* SrSiN2(102) slab (space group I-42d), from the bulk band edges: ML-DFT (r2SCAN) ionization potential 3.99 eV
* ZnIn2Se2S2(001) slab (space group P-42m), from the bulk band edges: ML-r2SCAN+rVV10 ionization potential 5.95 eV
* TlFeI4(100) slab (space group Pnma), from the bulk band edges: ML-r2SCAN+rVV10 ionization potential 6.38 eV
* Bi2OTe2(001) slab (space group P4/nmm), from the bulk band edges: ML-r2SCAN+rVV10 ionization potential 5.13 eV
* Mg2BeTe3(110) slab (space group Cmc21), from the bulk band edges: ML-hybrid DFT (HSE06) ionization potential 6.12 eV
* PrAl3(GaO3)4(010) slab (space group C2/c), from the bulk band edges: ML-hybrid DFT (HSE06) (remark: 4f levels left out) ionization potential 8.15 eV
* Tl3ScSb2S6(001) slab (space group C2/m), from the bulk band edges: ML-r2SCAN+rVV10 ionization potential 3.92 eV
* Ba3Al(BO3)3 (space group R-3), (11-20) surface, from the bulk band edges: ML-DFT (r2SCAN) ionization potential 3.82 eV
* SrSc2In4O10(010) slab (space group P-1), from the bulk band edges: ML-hybrid DFT (HSE06) ionization potential 6.79 eV
* wolframite-type manganese tungstate(010) slab, from the bulk band edges: ML-r2SCAN+rVV10 ionization potential 5.86 eV
* tungsten(VI) oxide (WO3) (space group R-3c), (01-12) slab, from the bulk band edges: ML-hybrid DFT (HSE06) ionization potential 9.42 eV
* Ca2SrLu2O6(001) slab (space group I4/mmm), from the bulk band edges: ML-DFT (r2SCAN) ionization potential 4.55 eV
* CaAlF5 (space group P212121), (102) surface, from the bulk band edges: ML-DFT (r2SCAN) ionization potential 9.63 eV
* RaAlTlSiO5 (space group R3), (2-1-13) surface, from the bulk band edges: ML-DFT (r2SCAN) ionization potential 6.00 eV
* YHSe(0001) slab (space group P63/mmc), from the bulk band edges: ML-r2SCAN+rVV10 ionization potential 6.37 eV
* Ca3CuMo2OsO12 (space group P1), (1-11) surface, from the bulk band edges: ML-DFT (r2SCAN) ionization potential 5.39 eV
* AuSn8W7O32(010) slab (space group P1), from the bulk band edges: ML-r2SCAN+U ionization potential 5.64 eV
* BaNi2(AsO4)2(0001) slab (space group R-3), from the bulk band edges: ML-hybrid DFT (HSE06) ionization potential 5.95 eV
* Ca4AlNbO8(100) slab (space group P21/c), from the bulk band edges: ML-hybrid DFT (HSE06) ionization potential 5.76 eV
* C19H24Cl2N2O9(2-10) slab (space group P1), from the bulk band edges: ML-hybrid DFT (HSE06) ionization potential 6.51 eV
* Nb2Cr3AsO12(101) slab (space group P212121), from the bulk band edges: ML-r2SCAN+U ionization potential 6.54 eV
* SrMg3Te4(201) slab (space group Cmmm), from the bulk band edges: ML-hybrid DFT (HSE06) ionization potential 4.81 eV
* MgS2 (space group Pa-3), (100) surface, from the bulk band edges: ML-r2SCAN+rVV10 ionization potential 5.90 eV
* CsLiTeO4(010) slab (space group Amm2), from the bulk band edges: ML-hybrid DFT (HSE06) ionization potential 7.07 eV
* Ba5Cu2S6(100) slab (space group Pbam), from the bulk band edges: ML-hybrid DFT (HSE06) ionization potential 4.00 eV
* BaSn4(AsO4)6(10-14) slab (space group R-3), from the bulk band edges: ML-hybrid DFT (HSE06) ionization potential 9.08 eV
* Sr3LaP3(110) slab (space group P213), from the bulk band edges: ML-r2SCAN+rVV10 ionization potential 3.41 eV
* CoInTiSe3(10-2) slab (space group P21/m), from the bulk band edges: ML-DFT (r2SCAN) ionization potential 4.76 eV
* lead bromocarbonate (Pb2(CO3)Br2) (space group P4/mbm), (211) slab, from the bulk band edges: ML-hybrid DFT (HSE06) ionization potential 7.03 eV
* NaGaBr4 (space group R3c), (11-20) surface, from the bulk band edges: ML-hybrid DFT (HSE06) ionization potential 8.11 eV
* CsNaAl2Te2S2 (space group P-1), (03-2) surface, from the bulk band edges: ML-r2SCAN+rVV10 ionization potential 5.18 eV
* Ba6AsP3(21-31) slab (space group R3), from the bulk band edges: ML-hybrid DFT (HSE06) ionization potential 2.83 eV